# Neural-network predictions for possibly hypothetical materials

Formula; Space group; Functional; Remark; Result
Ge₉CaIn₂; No. 123; ML-DFT-r2SCAN; probably metallic, and in good metals electrons carry most of the heat; amorphous limit of the lattice thermal conductivity 0.60 W/(m K)
MnLa₄OSe₆; No. 186; ML-r²SCAN and HSE06; -; total infrared intensity 5849 km/mol